ML-r2SCAN+rVV10 shifted to the HSE06 gap gives FrInI4 [P2_1/c] an efficiency of an ideal solar cell 0.5 μm thick by direct absorption of 1.6 %.
ML-r2SCAN shifted to the HSE06 gap predicts that Ba2Pt(OH)8 [P2_1/c] has an efficiency of an ideal solar cell 0.5 μm thick by direct absorption of 0.0 %.
ML-r2SCAN shifted to the HSE06 gap predicts that SrInAlS4 [Cmcm] has an efficiency of an ideal solar cell 0.5 μm thick by direct absorption of 3.9 %.
ML-r2SCAN+U shifted to the HSE06 gap gives HfZrCd4O8 [Fd-3m] an efficiency of an ideal solar cell 0.5 μm thick by direct absorption of 0.6 %.
ML-r2SCAN+U shifted to the HSE06 gap gives Na3MnCr3O8 [R-3m] an efficiency of an ideal solar cell 0.5 μm thick by direct absorption of 1.5 %.
ML-r2SCAN shifted to the HSE06 gap gives CsKCdP2O7 [Pma2] an efficiency of an ideal solar cell 0.5 μm thick by direct absorption of 0.0 %.
ML-r2SCAN+rVV10 shifted to the HSE06 gap gives Mg3Pt3W2F30 [P-3] an efficiency of an ideal solar cell 0.5 μm thick by direct absorption of 0.1 %.
ML-r2SCAN+rVV10 shifted to the HSE06 gap predicts that Sr3CaHf4O12 [Pm] has an efficiency of an ideal solar cell 0.5 μm thick by direct absorption of 0.0 %.
ML-r2SCAN shifted to the HSE06 gap predicts that K5Au3Hf4O12 [C2/m] has an efficiency of an ideal solar cell 0.5 μm thick by direct absorption of 0.5 %.
ML-r2SCAN shifted to the HSE06 gap gives Ba3CdPtO6 [R-3c] an efficiency of an ideal solar cell 0.5 μm thick by direct absorption of 0.0 %.
ML-r2SCAN shifted to the HSE06 gap predicts that SnAl2Se2P2 [Cccm] has an efficiency of an ideal solar cell 0.5 μm thick by direct absorption of 15.9 %.
ML-r2SCAN+U shifted to the HSE06 gap gives Ra3CoNb2O9 [P-3m1] an efficiency of an ideal solar cell 0.5 μm thick by direct absorption of 0.3 %.
ML-r2SCAN shifted to the HSE06 gap gives Rb2Nb4HF11 [I4/mmm] an efficiency of an ideal solar cell 0.5 μm thick by direct absorption of 11.9 %.
ML-r2SCAN+U shifted to the HSE06 gap gives SrInO2(O2) [P-1] an efficiency of an ideal solar cell 0.5 μm thick by direct absorption of 0.6 %.
ML-r2SCAN shifted to the HSE06 gap predicts that Y4V3PF32 [Cc] has an efficiency of an ideal solar cell 0.5 μm thick by direct absorption of 0.1 %.
ML-r2SCAN+U shifted to the HSE06 gap predicts that MgMn6Nb4O18 [P3] has an efficiency of an ideal solar cell 0.5 μm thick by direct absorption of 15.8 %.